At the ML-r2SCAN+U shifted to the HSE06 gap level, Lu₄MgZr₄Fe₂O₁₈ (No. 15) shows a predicted optical absorption onset relative to Eg of 0.08 eV. According to ML-r2SCAN meta-GGA, Sr3Br3Se (R-3) has a hole effective mass mh* in the (001) plane of 3 m_0.